{"formula": "VPt2 on ZnO(0001)", "xc": "ML-r2SCAN with HSE06 band edges", "remark": "this method failed a lab check", "electron Schottky barrier [eV]": -0.62}
{"formula": "Pd2As on β-Ga2O3(001)", "xc": "ML-r2SCAN with HSE06 band edges", "remark": "this method failed a lab check", "electron Schottky barrier [eV]": 1.31}
{"formula": "ScCu2Ga on 6H-SiC(000-1)", "xc": "ML-r2SCAN with HSE06 band edges", "remark": "this method failed a lab check", "electron Schottky barrier [eV]": 0.90}
{"formula": "Au3In on AlGaSb2(110)", "xc": "ML-r2SCAN with HSE06 band edges", "remark": "this method failed a lab check", "electron Schottky barrier [eV]": 0.57}